Estimates from a network trained on simulations for known or invented materials.

Within an ML model of a dielectric-dependent hybrid with spin–orbit coupling, K₀.₅Ag₀.₅Nb₀.₅Sb₀.₅O₃/AgNbO₃, pseudomorphic on BaZr₀.₅Ti₀.₅O₃(001) (remark: this method failed a lab check) is found to have a valence band offset of the first layer with respect to the second layer of -0.67 eV.
Within ML-r2SCAN, Li₃Ti₇V₁₄Fe₂O₄₇ (Pmn2₁) is found to have a shear elastic modulus of 65 GPa.
Within ML-r2SCAN, Ni₄Rh₄Mg (I4/mmm) is found to have a ħω_p of 4.57 eV.
Within ML-HSE06 with spin–orbit coupling, CdSe/AlGaSb (25% Al), pseudomorphic on InP(001) (remark: this method failed a lab check) is found to have a valence band offset of the first layer with respect to the second layer of -1.50 eV.
Within ML-r2SCAN, Ti₃LiCo₄B₂ (P4/mbm) is found to have a ΔH_f of -0.38 eV atom⁻¹.
Pb₄As₃ (R3̄m) was studied in ML-r2SCAN, where its ħω_p equals 4.07 eV.
Bi₂Se₃(0001) with a ZrSi₂(010) overlayer was studied in ML-r²SCAN+rVV10 (remark: this method failed a lab check), where its work per unit area to separate the interface into two free surfaces equals 1.62 J/m².
MnPd4Cu4 (I4/mmm) was studied in ML-r2SCAN, where its estimated energy gap equals 0.00 eV.
P63/mmc La(0001) on Fm-3m MgS(100) was studied in ML-r²SCAN+rVV10 (remark: this method failed a lab check), where its work per unit area to separate the interface into two free surfaces equals 1.02 J/m².
Oxygen vacancy diffusion in La₂O₃ (Ia3̄) (ion charge: -2, path: the easiest) was studied in ML-r²SCAN on a learned potential's paths, where its migration energy barrier equals 0.75 eV.
Tl₂Sc₃Se₆ (C2/m) was studied in ML-r2SCAN, where its estimated energy gap equals 0.00 eV.
The (201) surface of NiBiTaO₆ (Cmmm) was studied in ML-r²SCAN+U, where its surface energy σ equals 1.02 J/m².
Within ML-r²SCAN+rVV10, the gallium–antimony anti-site defect pair in GaSb (F4̄3m) (charge: 0) is found to have a swap energy ΔE_swap for two nearby atoms of 1.37 eV.
Ti₄Au₄C₃ (R3̄m) was studied in ML-r2SCAN, where its shear elastic modulus equals 74 GPa.
Within ML-r²SCAN with HSE06 band edges, Ge(110) contacted by Hf₂Ni (remark: this method failed a lab check) is found to have an E_c − E_F at the interface of 0.51 eV.
AgBI₄ (I4̄) was studied in ML-r2SCAN, where its ε_s equals 5.93.